Neural-network predictions for materials that may not exist (not calculations)

Q: What does ML-r²SCAN give for the (40-1) facet of Ti4CO5 (C2)?
A: The work function is 3.56 eV.

Q: What does ML-r2SCAN+rVV10 give for the (11-22) facet of CsCa2 (P63/mmc)?
A: The work function is 2.35 eV.

Q: What does ML-r²SCAN give for the (130) surface of Y8RuNi8Bi7 (Cmcm)?
A: The work function is 3.55 eV.

Q: What does ML-r²SCAN give for the (30-1) facet of Ni11S24 (P2/m)?
A: The work function is 5.47 eV.